# Approximate values from a learned model for known or invented materials

Calculations on an Au3Ti/hafnium silicate stack with ML-r2SCAN (remark: a learned potential made the glass) yield a work of separation with slabs frozen at the interface geometry of 1.14 J/m^2. With ML-r2SCAN, we obtain for a crystalline NbAlC2/alumina stack (remark: a learned potential made the glass) a work of separation with slabs frozen at the interface geometry of 2.40 J/m^2. With ML-r2SCAN, we obtain for a Bi3Co/hafnium oxide stack (remark: a learned potential made the glass) a work of separation with slabs frozen at the interface geometry of 0.18 J/m^2. Calculations on a TaZr/zirconia stack with ML-r2SCAN (remark: a learned potential made the glass) yield a work of separation with slabs frozen at the interface geometry of 3.96 J/m^2. Calculations on CuSi on amorphous Al2O3 with 2 O/nm² between them with ML-r2SCAN (remark: a learned potential made the glass) yield a work of separation with slabs frozen at the interface geometry of 1.95 J/m^2. Calculations on a VPb3/zirconia stack with ML-r2SCAN (remark: a learned potential made the glass) yield a work of separation with slabs frozen at the interface geometry of 0.48 J/m^2. With ML-r2SCAN, we obtain for a GaNb/alumina stack (remark: a learned potential made the glass) a work of separation with slabs frozen at the interface geometry of 0.88 J/m^2. With ML-r2SCAN, we obtain for a BiNb/silica stack (remark: a learned potential made the glass) a work of separation with slabs frozen at the interface geometry of 0.04 J/m^2. Calculations on a La3Mg/hafnium oxide stack, with 7 interfacial O atoms per nm² with ML-r2SCAN (remark: a learned potential made the glass) yield a work of separation with slabs frozen at the interface geometry of 3.34 J/m^2. With ML-r2SCAN, we obtain for a crystalline Hf3Au/silica stack (remark: a learned potential made the glass) a work of separation with slabs frozen at the interface geometry of 2.88 J/m^2. Calculations on a crystalline AlMo/zirconia stack, with 2 interfacial O atoms per nm² with ML-r2SCAN (remark: a learned potential made the glass) yield a work of separation with slabs frozen at the interface geometry of 2.95 J/m^2. With ML-r2SCAN, we obtain for a largely disordered La3Cr/alumina stack, with 2 interfacial O atoms per nm² (remark: a learned potential made the glass) a work of separation with slabs frozen at the interface geometry of 3.61 J/m^2. With ML-r2SCAN, we obtain for a Mn3Pd/silica stack (remark: a learned potential made the glass) a work of separation with slabs frozen at the interface geometry of 0.63 J/m^2. Calculations on a Ta3Cr/hafnium silicate stack with ML-r2SCAN (remark: a learned potential made the glass) yield a work of separation with slabs frozen at the interface geometry of 2.21 J/m^2. With ML-r2SCAN, we obtain for a V3Ta/silica stack (remark: a learned potential made the glass) a work of separation with slabs frozen at the interface geometry of 2.60 J/m^2. Calculations on a largely disordered CaCr/zirconia stack with ML-r2SCAN (remark: a learned potential made the glass) yield a work of separation with slabs frozen at the interface geometry of 3.87 J/m^2. With ML-r2SCAN, we obtain for a MgMo/hafnium oxide stack, with 2 interfacial O atoms per nm² (remark: a learned potential made the glass) a work of separation with slabs frozen at the interface geometry of 2.72 J/m^2. Calculations on a Nb3Ag/zirconia stack with ML-r2SCAN (remark: a learned potential made the glass) yield a work of separation with slabs frozen at the interface geometry of 1.81 J/m^2. With ML-r2SCAN, we obtain for a crystalline NbTcN2/zirconia stack, with 4.5 interfacial O atoms per nm² (remark: a learned potential made the glass) a work of separation with slabs frozen at the interface geometry of 4.19 J/m^2. With ML-r2SCAN, we obtain for a crystalline Hf3RuC4/zirconia stack (remark: a learned potential made the glass) a work of separation with slabs frozen at the interface geometry of 2.17 J/m^2. With ML-r2SCAN, we obtain for Al3Pd on amorphous Al2O3 (remark: a learned potential made the glass) a work of separation with slabs frozen at the interface geometry of 1.61 J/m^2. Calculations on IrSi on amorphous HfO2 with ML-r2SCAN (remark: a learned potential made the glass) yield a work of separation with slabs frozen at the interface geometry of 2.04 J/m^2. With ML-r2SCAN, we obtain for a Fe3Y/hafnium silicate stack (remark: a learned potential made the glass) a work of separation with slabs frozen at the interface geometry of 2.26 J/m^2. Calculations on Cu3Al on amorphous HfO2 with ML-r2SCAN (remark: a learned potential made the glass) yield a work of separation with slabs frozen at the interface geometry of 1.61 J/m^2. Calculations on a largely disordered AuTi/hafnium oxide stack with ML-r2SCAN (remark: a learned potential made the glass) yield a work of separation with slabs frozen at the interface geometry of 3.29 J/m^2. Calculations on a largely disordered Re3Ca/alumina stack with ML-r2SCAN (remark: a learned potential made the glass) yield a work of separation with slabs frozen at the interface geometry of 3.71 J/m^2. With ML-r2SCAN, we obtain for Pt3Cr on amorphous ZrO2 (remark: a learned potential made the glass) a work of separation with slabs frozen at the interface geometry of 2.10 J/m^2. With ML-r2SCAN, we obtain for a Bi3Pt/alumina stack (remark: a learned potential made the glass) a work of separation with slabs frozen at the interface geometry of 0.17 J/m^2. With ML-r2SCAN, we obtain for an Ir3Ca/silica stack (remark: a learned potential made the glass) a work of separation with slabs frozen at the interface geometry of 1.50 J/m^2. Calculations on largely disordered Tl3Ni on amorphous HfO2 with 7 O/nm² between them with ML-r2SCAN (remark: a learned potential made the glass) yield a work of separation with slabs frozen at the interface geometry of 2.28 J/m^2. Calculations on crystalline Zr3HfN4 on amorphous HfO2 with 2 O/nm² between them with ML-r2SCAN (remark: a learned potential made the glass) yield a work of separation with slabs frozen at the interface geometry of 3.86 J/m^2. With ML-r2SCAN, we obtain for crystalline HfMoC2 on amorphous HfO2 with 7 O/nm² between them (remark: a learned potential made the glass) a work of separation with slabs frozen at the interface geometry of 3.08 J/m^2.